AuW2GaMn4 [C2/m, No. 12] / ML-DFT-r2SCAN / reflectivity (550 nm): 53.8 %
WY3Zr2 [R-3m, No. 166] / ML-DFT-r2SCAN / luminous transmittance of a 10 nm thick film: 22.5 %
Rh2O3(II)-type aluminium oxide, substitutional Mn impurity at the Al site (Mn_{Al}), Δμ at the growth limit of lowest defect ΔHf / ML-r²SCAN with HSE06 band edges (remark: further charges may be stable) / formation energy in the +1 charge state with the Fermi level at the valence band maximum: -1.94 eV
La6OBi2N [Fm-3m, No. 225] / ML-r²SCAN+rVV10 / cohesive energy Ec: 5.31 eV/atom